Calculated results with some random noise added

| Compound | System | Theory | Remark | Result |
|---|---|---|---|---|
| monoclinic ZrO2 | Ga in place of one Zr atom next to Ta replacing a Zr atom | approximate HSE06 | - | thermodynamic charge transition level (0/-1) from the valence band 4.82 eV |
| monoclinic HfO2 | C_O-F_i pair | approximate HSE06 | C_O–F_i(+1) can rearrange into a lower defect; C_O–F_i can rearrange into a lower defect | +1/0 thermodynamic level (from VBM) 3.15 eV |
| alpha-GaN | Li replacing a Ga atom | approximate HSE06 | - | E(+1/0) − E_VBM 0.04 eV |